# Predictions of a model fitted to DFT (not calculations)

[ML-r2SCAN+rVV10] single-layer WSSe (S side down) on a Ru(10-11) electrode: unrelaxed work of separation = 1.58 J/m²